# ML estimates

We ran ML-r²SCAN+rVV10 on C$_{5}$H$_{5}$AgO$_{4}$ in P2$_{1}$ and found that its estimated least direct gap slope with log volume is 0.76 eV.
When Zn$_{3}$TeS$_{2}$ in Fdd2 is calculated with ML-r²SCAN+rVV10, the estimated least direct gap slope with log volume is -4.15 eV.
We ran ML-r2SCAN on NaZn(CO$_{3}$)(OH) in Pc and found that its estimated least direct gap slope with log volume is -4.00 eV.
We ran ML-r²SCAN+rVV10 on gallium magnesium gold selenide (GaMgAuSe$_{3}$) in P2$_{1}$/m and found that its estimated least direct gap slope with log volume is 0.75 eV.
We ran ML-r²SCAN+rVV10 on NbS2Br2 in P-1 and found that its estimated least direct gap slope with log volume is 0.95 eV.
When Ni$_{2}$Sb$_{2}$O$_{7}$ in P6$_{4}$22 is calculated with ML-r²SCAN+U, the estimated least direct gap slope with log volume is -4.02 eV.
When lead ytterbium oxide (Pb$_{3}$Yb$_{4}$O$_{12}$) in P$\bar{1}$ is calculated with ML-r2SCAN, the estimated least direct gap slope with log volume is -2.29 eV.
When Zn$_{5}$B$_{3}$O$_{9}$F in Cm is calculated with ML-r2SCAN, the estimated least direct gap slope with log volume is -3.90 eV.